# Properties predicted by machine learning for materials that may not exist (not simulated directly)

- NaDy(SO4)2 (space group Pnna), at T = 300 K: ML-r²SCAN lattice thermal conductivity in 100 nm grains 1.4 W/(m K)
- MnCu11As3S15 (space group Cm), at T = 300 K: ML-r²SCAN lattice thermal conductivity in 100 nm grains 1.9 W/(m K)